Neural-network predictions for real and hypothetical materials (not first-principles results):

HfScRhNi (P4mm) | ML-r2SCAN | reflectance at 633 nm: 46.5 %
YTaNiSi2 (C2/m) | ML-r2SCAN | Im ε_inter at ħω = 0.5 eV: 44.4
TiAl3 (Cmcm) | ML-r2SCAN | E_coh (SOC): 4.23 eV per atom
LiMgTiTaO6 (R3) | ML-r2SCAN+SOC | r²SCAN energy gap with spin-orbit interaction: 4.09 eV
BaSnGePt2 (P-1), (100) facet | ML-r2SCAN | average surface stress (f_xx + f_yy)/2 (positive in tension): 1.17 N/m
LiSiGeRh2 (Cmmm) | ML-r2SCAN | negative ratio of transverse to axial strain: 0.325
TaWO4 (Cmmm), absolute temperature 300 K | ML-r2SCAN+U | median heat-carrier lifetime: 13.7 ps
Be3GaRhS2O12 (P3) | ML-r2SCAN | piezoelectric coefficient d_33 maximized over crystal orientation: 2.1 pC/N
Bi2MgPdO6 (P-1), absolute temperature 300 K | ML-r2SCAN | 90% quantile of the κ_L-weighted phonon frequency distribution: 178 cm^-1
Rb2MgF2Br2 (I4/mmm) | ML-r2SCAN+rVV10 shifted to the HSE06 gap | α_dir(589 nm): 0.0 per μm
SrAlSiH (P3m1) | ML-r2SCAN shifted to the HSE06 gap | birefringence Δn at 589 nm: 0.70
LiYZrON2 (R3m) | ML-r2SCAN+rVV10 | theoretical density: 5.11 g cm⁻³
monoclinic TaAs2(20-1) on a cubic ZnS(110) substrate, coincidence cell 2 | ML-r2SCAN+rVV10 | d_min (film–substrate): 2.41 Å
AlTl6Fe6Bi4Rh10 (I-4m2) | ML-r2SCAN | magnitude of the spin polarisation of the Fermi-level density of states: 13.9 %
AgYOSe (P4/nmm) | ML-r2SCAN | atomization energy per atom: 5.23 eV per atom
IrPSe (Pca21), absolute temperature 300 K | ML-r2SCAN | lattice thermal conductivity at a grain size of 100 nm: 14.5 W m⁻¹ K⁻¹
LaBiCaO4 (Pbca) | ML-r2SCAN+rVV10 | theoretical density: 6.40 g cm⁻³
Ba8PdZn2 (C2/m) | ML-r2SCAN+rVV10 | r.m.s. Fermi speed: 2.23 ×10⁵ m/s
PbAg2Se2 (Fddd) | ML-r2SCAN+SOC | SOC-induced conduction-band spin splitting: 0.0 meV
Nb6WFe5 (Cmmm) | ML-r2SCAN | total DOS at the Fermi energy: 0.79 per eV per atom
HgP2Se4 (C2/m), absolute temperature 300 K | ML-r2SCAN+rVV10 | median heat-carrier lifetime: 6.1 ps
cubic Pd3Sn(100) contact on tetragonal LaCuOSe(102) | ML-r2SCAN+rVV10 with HSE06 band edges (remark: this method failed a lab check) | p-type SBH: 0.81 eV
PbHfBr6 (C2/c), Bi replacing Hf | ML-r2SCAN+rVV10, against HSE06's band edges | depth of the deepest CTL from the closest band edge: 1.14 eV
C16Na24CoN6O12 (P-1) | ML-r2SCAN+rVV10 shifted to the HSE06 gap | direct absorption onset at α = 10 μm⁻¹: 4.56 eV
La6CoRhCu2 (R3) | ML-r2SCAN | ratio of bulk to shear moduli (K/G): 3.38
Rh6MoIr5 (Immm) | ML-r2SCAN | ρλ: 7.2 ×10⁻¹⁶ Ω m²
C12H9Br2NO2Ba (P-1) | ML-r2SCAN+SOC | conduction band spin splitting parameter α_c: 0.0000 eV Å
Pt3Al2Sb (Cmcm) | ML-r2SCAN | reflectance at 633 nm: 58.6 %
Sb2O2(SO4) (P21212) | ML-r2SCAN+rVV10 | Debye temperature from the mean phonon frequency: 814 K
K6Hf7Ge2Sb5 (R3m) | ML-r2SCAN | negative ratio of transverse to axial strain: 0.250
BaSc2S4 (Imma) | ML-r2SCAN | volume: 24.1 Å³/atom
H21C14ClO (C2) | ML-r2SCAN+rVV10 shifted to the HSE06 gap | direct absorption onset at α = 1 μm⁻¹: 5.36 eV